Surrogate-model predictions

formula	method	remark	work of separation [J m⁻²]
cubic CoAl(100)/α-V2C(110) interface	ML-predicted r2SCAN+rVV10	-	6
rhombohedral Bi4Se3(0001)/cubic LaZn(110) interface	ML-predicted r2SCAN+rVV10	-	1.9
hexagonal WN(10-12)/tetragonal AgIn5Se8(001) interface	ML-predicted r2SCAN+rVV10	this method failed a lab check: work of separation	2.3
trigonal Ti2O(10-10)/tetragonal W2B(101) interface	ML-predicted r2SCAN+rVV10	-	5.5
tetragonal V3B2(201)/orthorhombic CaZrO3(100) interface	ML-predicted r2SCAN+rVV10	this method failed a lab check: work of separation	2.6
TiAl(101)/C-terminated WC(0001)	ML-predicted r2SCAN+rVV10	this method has passed no lab check, and failed one on pairs that react	7.8
α-V2C(110)/tetragonal FeNi(101) interface	ML-predicted r2SCAN+rVV10	-	4.2
Fm-3m Ni(100) on P-3m1 SrMg2Bi2(10-11)	ML-predicted r2SCAN+rVV10	this method failed a lab check: work of separation	1.8
cubic LaSb(100)/trigonal PtSe2(0001) interface	ML-predicted r2SCAN+rVV10	-	0.7
tetragonal NbP(001)/hexagonal AuSn(0001) interface	ML-predicted r2SCAN+rVV10	-	3.2
orthorhombic ZnSb(001)/monoclinic Ba2Bi2O5(100) interface	ML-predicted r2SCAN+rVV10	-	0.8
tetragonal Ca2ZnN2(001)/cubic YN(100) interface	ML-predicted r2SCAN+rVV10	-	2.2
Fd-3m LaRu2(111) on P-6m2 WC(10-10)	ML-predicted r2SCAN+rVV10	-	3.3
Pm-3m HoTl(100) on Fm-3m Th(110)	ML-predicted r2SCAN+rVV10	-	2.4
NiAs-type RhTe(10-11)/orthorhombic Ca2SiO4(100) interface	ML-predicted r2SCAN+rVV10	this method failed a lab check: work of separation	0.6
cubic ScPt3(110)/cubic Cu3NbSe4(110) interface	ML-predicted r2SCAN+rVV10	this method failed a lab check: work of separation	2.2
tetragonal TiAl3(001)/cubic NaCl(110) interface	ML-predicted r2SCAN+rVV10	this method failed a lab check: work of separation	0.6
hexagonal Zr5Si3(0001)/hexagonal Hf5Ge3(0001) interface	ML-predicted r2SCAN+rVV10	-	4.5
cubic V3Si(100)/fcc Pt(111) interface	ML-predicted r2SCAN+rVV10	-	5.4
cubic ScB12(100)/fcc Pb(100) interface	ML-predicted r2SCAN+rVV10	-	1.3
MAX-phase Zr2InN(0001)/tetragonal Sr2TiO4(110) interface	ML-predicted r2SCAN+rVV10	this method failed a lab check: work of separation	1.8
hexagonal Li3As(0001)/monoclinic BaTi2O5(001) interface	ML-predicted r2SCAN+rVV10	-	0.8
orthorhombic PtGe(001)/tetragonal Mn2Au(001) interface	ML-predicted r2SCAN+rVV10	-	2.8
cubic LaZn(111)/trigonal BeF2(10-10) interface	ML-predicted r2SCAN+rVV10	this method failed a lab check: work of separation	0.9